Note: every value here is a machine-learned estimate of the named method's result; none was calculated or measured. Some random noise has been added.

We report the ML-hybrid DFT (HSE06) E_bind for neutral defects (positive = bound) for substitutional In adjacent to the C interstitial in Ge as 1.4 eV.
The ML-hybrid DFT (HSE06) number for the interstitial detachment energy (cost of moving the added interstitial far from the cluster, all species neutral) of the Al_i defect bound to a complex of one vacancy and one Te on adjoining lattice sites in silicon-I is 5.4 eV.
The binding energy (positive if they attract) (between neutral defects) that ML-hybrid DFT (HSE06) assigns to the ($\mathrm{In_{Si}}$–$\mathrm{Cu_{Si}}$) defect complex in Si (silicon) is 0.84 eV.
Estimated binding energy of the complex (isolated defects minus complex) for neutral defects for As on Ge's site next to N on Si's site in zinc-blende SiGe (F-43m, an ordered alloy) (ML-hybrid DFT (HSE06)): 1.6 eV.
Method: ML-hybrid DFT (HSE06); property: binding energy E_b for neutral defects (energy released on pairing); structure: the complex formed by a substitutional selenium impurity and a hafnium interstitial (Se_Ge–Hf_i) in α-germanium; value: 1.6 eV.
